Estimates for ideal, clean interfaces

Task: estimate the ML-predicted r2SCAN+rVV10 result for P-6m2 MoP(10-10)/P212121 GeF2(011) (remark: this method failed a lab check: work of separation).
Answer: work of separation 0.4 J/m²

Q: What does ML-predicted r2SCAN+rVV10 give for Pm-3m NiAl(110)/Fm-3m TiC(100)?
A: The work of separation is 2.3 J/m².

Q: What does ML-predicted r2SCAN+rVV10 give for Pm-3m TmMg(100) on Cmcm YGe(001)?
A: The work of separation is 2.1 J/m².

Task: estimate the ML-predicted r2SCAN+rVV10 result for I4/mmm Y2BiO2(001)/Fm-3m KH(100) (remark: this method failed a lab check: work of separation).
Answer: work of separation 0.8 J/m²

Task: estimate the ML-predicted r2SCAN+rVV10 result for Fm-3m ThN(111)/P63/mmc GaSe(0001) (remark: this method failed a lab check: work of separation).
Answer: work of separation 2 J/m²

Task: estimate the ML-predicted r2SCAN+rVV10 result for Fd-3m SrPd2(100)/I4/mmm TiGa3(001).
Answer: work of separation 2.9 J/m²

Task: estimate the ML-predicted r2SCAN+rVV10 result for P63/mmc Ru(10-11)/Ibam SiS2(010) (remark: this method failed a lab check: work of separation).
Answer: work of separation 2.3 J/m²

Q: What does ML-predicted r2SCAN+rVV10 give for Pm-3m YPt3(100)/P63/mmc YSF(0001) (remark: this method failed a lab check: work of separation)?
A: The work of separation is 1.4 J/m².

Q: What does ML-predicted r2SCAN+rVV10 give for Pm-3m Ni3Ge(110) on Pbam Y4C5(010)?
A: The work of separation is 4.5 J/m².

Task: estimate the ML-predicted r2SCAN+rVV10 result for C2/m Ta2Te3(20-1)/P6/mmm YSi2(11-20).
Answer: work of separation 0.5 J/m²

Q: What does ML-predicted r2SCAN+rVV10 give for Fm-3m BaS(100)/I-42d CuInTe2(110)?
A: The work of separation is 0.4 J/m².

Q: What does ML-predicted r2SCAN+rVV10 give for Pm-3m LuPd(111)/Pm-3m NbIr3(111)?
A: The work of separation is 3.7 J/m².

Task: estimate the ML-predicted r2SCAN+rVV10 result for I4/mmm In(101)/Fd-3m SrPd2(100).
Answer: work of separation 2.2 J/m²

Q: What does ML-predicted r2SCAN+rVV10 give for I-42d CuAlSe2(101)/Pm-3m Ca3BiN(110)?
A: The work of separation is 1 J/m².

Task: estimate the ML-predicted r2SCAN+rVV10 result for P63/mcm Nb5N6(10-10) on Pm-3m LuMg(100).
Answer: work of separation 4.8 J/m²

Q: What does ML-predicted r2SCAN+rVV10 give for Pnma CoB(110) on Cmcm YGe(010)?
A: The work of separation is 3.3 J/m².

Task: estimate the ML-predicted r2SCAN+rVV10 result for P4/nmm TaMoN(001)/P63/mmc Ti(10-11).
Answer: work of separation 3.4 J/m²

Q: What does ML-predicted r2SCAN+rVV10 give for Fm-3m Cu(110)/Pm-3n Nb3Ge(100)?
A: The work of separation is 3.6 J/m².

Task: estimate the ML-predicted r2SCAN+rVV10 result for Pnma PtGe(011) on P-3m1 Zr5Te6(10-10).
Answer: work of separation 1.2 J/m²

Q: What does ML-predicted r2SCAN+rVV10 give for P6/mmm LaZn5(10-10) on P63/mmc Zr(10-11)?
A: The work of separation is 3 J/m².

Q: What does ML-predicted r2SCAN+rVV10 give for Ga(010) on TaN-terminated TaN(0001) (ε-TaN type) (remark: this method has passed no lab check, and failed one on pairs that react)?
A: The work of separation is 1.6 J/m².

Q: What does ML-predicted r2SCAN+rVV10 give for P4/mmm CuAu(101)/P42/mnm IrO2(110)?
A: The work of separation is 1.9 J/m².

Q: What does ML-predicted r2SCAN+rVV10 give for P63/mmc V2AlC(0001)/Ia-3 Lu2O3(100) (remark: this method failed a lab check: work of separation)?
A: The work of separation is 1.9 J/m².

Q: What does ML-predicted r2SCAN+rVV10 give for P6/mmm TiB2(10-11)/Im-3m Na(110)?
A: The work of separation is 1.3 J/m².

Task: estimate the ML-predicted r2SCAN+rVV10 result for P63/mmc BN(0001)/P63/mmc Na3Sb(0001).
Answer: work of separation 0.3 J/m²

Task: estimate the ML-predicted r2SCAN+rVV10 result for Fd-3m LaRu2(100)/Pm-3m Ti3InN(100).
Answer: work of separation 3.8 J/m²

Q: What does ML-predicted r2SCAN+rVV10 give for Pm-3m HfRu(100) on P42/mnm MgTa2O6(100) (remark: this method failed a lab check: work of separation)?
A: The work of separation is 2.4 J/m².

Task: estimate the ML-predicted r2SCAN+rVV10 result for P21/c MoO2(100) on P63mc AlN(11-20) (remark: this method failed a lab check: work of separation).
Answer: work of separation 3.2 J/m²

Task: estimate the ML-predicted r2SCAN+rVV10 result for P213 RhSi(100)/Fd-3m Si(111) (remark: this method failed a lab check: work of separation).
Answer: work of separation 2.6 J/m²

Task: estimate the ML-predicted r2SCAN+rVV10 result for Fd-3m LiGa(110)/Fm-3m YB12(110).
Answer: work of separation 2.5 J/m²

Task: estimate the ML-predicted r2SCAN+rVV10 result for Pbcn V2C(110)/P2/c ScNbO4(010) (remark: this method failed a lab check: work of separation).
Answer: work of separation 2.3 J/m²

Q: What does ML-predicted r2SCAN+rVV10 give for Fddd TiSi2(111)/Cmcm YSi(010)?
A: The work of separation is 2.2 J/m².